Estimated by a model fitted to DFT

Task: estimate the estimated r2SCAN+rVV10 result for Sn(100) on LiF(110) (rock salt structure) (remark: this method failed a lab check: a work of adhesion's change between two substrates).
Answer: interfacial work of separation 0.33 J m-2

Task: estimate the estimated r2SCAN+rVV10 result for I4/mmm TiH2(101) on P-3m1 HfS2(0001) (remark: this method failed a lab check: work of separation).
Answer: interfacial work of separation 0.57 J m-2